Estimated by a model fitted to DFT

Calculations on Nb(110) on top of cubic CdS(111)A with surrogate r2SCAN+rVV10 (remark: this method failed a lab check: work of separation) yield a work of separation W_sep of 2.71 J m⁻².

Calculations on ScGe2(010) on top of LaGa2(10-12) with surrogate r2SCAN+rVV10 yield a work of separation W_sep of 2.22 J m⁻².

Calculations on Co2FeSi(110) on top of Dy2O2Te(103) with surrogate r2SCAN+rVV10 (remark: this method failed a lab check: work of separation) yield a work of separation W_sep of 1.66 J m⁻².

With surrogate r2SCAN+rVV10, we obtain for PrAlO3(01-12) on top of Ba3GeO(010) a work of separation W_sep of 1.88 J m⁻².

Calculations on Cmcm ZrSi(010) on R-3 La4Ti3O12(10-14) with surrogate r2SCAN+rVV10 (remark: this method failed a lab check: work of separation) yield a work of separation W_sep of 1.17 J m⁻².

Calculations on Cu3Au(110) on top of In(101) with surrogate r2SCAN+rVV10 yield a work of separation W_sep of 2.16 J m⁻².

Calculations on Bi2O2Te(101) on top of YOF(01-12) with surrogate r2SCAN+rVV10 yield a work of separation W_sep of 0.5 J m⁻².

With surrogate r2SCAN+rVV10, we obtain for P-62m Pd2Ge(10-10) on P42/nmc ZrO2(100) (remark: this method failed a lab check: work of separation) a work of separation W_sep of 1.21 J m⁻².

With surrogate r2SCAN+rVV10, we obtain for Ti3AlC(110) on top of B6P(01-12) (remark: this method failed a lab check: work of separation) a work of separation W_sep of 4 J m⁻².

Calculations on HfSi(001) on top of TeO2(110) with surrogate r2SCAN+rVV10 (remark: this method failed a lab check: work of separation) yield a work of separation W_sep of 2.03 J m⁻².

With surrogate r2SCAN+rVV10, we obtain for SiGe(110) on top of P(010) a work of separation W_sep of 0.57 J m⁻².

With surrogate r2SCAN+rVV10, we obtain for Pm-3m BaNbO3(100) on Cmcm YGe3(001) a work of separation W_sep of 1.58 J m⁻².

Calculations on Cu3Ge(001) on top of Ti2GaC(0001) with surrogate r2SCAN+rVV10 yield a work of separation W_sep of 4.09 J m⁻².

Calculations on La2BiO2(101) on top of MgTe(11-20) with surrogate r2SCAN+rVV10 (remark: this method failed a lab check: work of separation) yield a work of separation W_sep of 0.67 J m⁻².

With surrogate r2SCAN+rVV10, we obtain for LuMg(100) on top of BaO2(001) (remark: this method failed a lab check: work of separation) a work of separation W_sep of 7.93 J m⁻².

Calculations on NdCd(111) on top of WS2(0001) with surrogate r2SCAN+rVV10 (remark: this method failed a lab check: work of separation) yield a work of separation W_sep of 1.31 J m⁻².

With surrogate r2SCAN+rVV10, we obtain for Fd-3m SrPd2(100) on Fm-3m Cu(110) a work of separation W_sep of 2.41 J m⁻².

With surrogate r2SCAN+rVV10, we obtain for HfN(100) on top of YPd3(110) a work of separation W_sep of 2.84 J m⁻².

With surrogate r2SCAN+rVV10, we obtain for P-3m1 Co2AlSi2(01-11) on Pm-3m KMgF3(100) (remark: this method failed a lab check: work of separation) a work of separation W_sep of 0.68 J m⁻².

Calculations on HfN(100) on top of ThRh3(110) with surrogate r2SCAN+rVV10 yield a work of separation W_sep of 3.67 J m⁻².

Calculations on BaNbO3(100) on top of SrPd2(100) with surrogate r2SCAN+rVV10 yield a work of separation W_sep of 1.84 J m⁻².

Calculations on the interface between Pt3Sn(111) and Co2Si-structured Ni2Si(101) with surrogate r2SCAN+rVV10 (remark: this method has passed no lab check, and failed one on pairs that react) yield a work of separation W_sep of 3.36 J m⁻².

Calculations on LiZn(100) on top of cubic ZrO2(111) with surrogate r2SCAN+rVV10 (remark: this method failed a lab check: work of separation) yield a work of separation W_sep of 0.95 J m⁻².

Calculations on the interface between Sn(100) and lithiophosphate-structured Li3PO4(010) with surrogate r2SCAN+rVV10 (remark: this method failed a lab check: a work of adhesion's change between two substrates) yield a work of separation W_sep of 0.34 J m⁻².

Calculations on PrH2(110) on top of Ti2AlC(0001) with surrogate r2SCAN+rVV10 yield a work of separation W_sep of 2.28 J m⁻².

Calculations on Ta2N(0001) on top of CdTe(111)B with surrogate r2SCAN+rVV10 (remark: this method failed a lab check: work of separation) yield a work of separation W_sep of 2.63 J m⁻².

Calculations on Fm-3m ZrN(100) on Fm-3m Pd(111) with surrogate r2SCAN+rVV10 yield a work of separation W_sep of 3.48 J m⁻².

Calculations on NbB(001) on top of FeAl6(100) with surrogate r2SCAN+rVV10 yield a work of separation W_sep of 3.83 J m⁻².

With surrogate r2SCAN+rVV10, we obtain for AlGaAs2(100) [zincblende (110)] on top of Ba2SnO4(001) a work of separation W_sep of 0.73 J m⁻².

Calculations on CoSi(100) on top of Ti2C(111) with surrogate r2SCAN+rVV10 yield a work of separation W_sep of 4.66 J m⁻².

Calculations on P63/mmc La(0001) on R-3m KLaO2(0001) with surrogate r2SCAN+rVV10 (remark: this method failed a lab check: work of separation) yield a work of separation W_sep of 0.29 J m⁻².

With surrogate r2SCAN+rVV10, we obtain for Fd-3m LiZn(100) on P63/mmc BaNiO3(11-20) (remark: this method failed a lab check: work of separation) a work of separation W_sep of 2.14 J m⁻².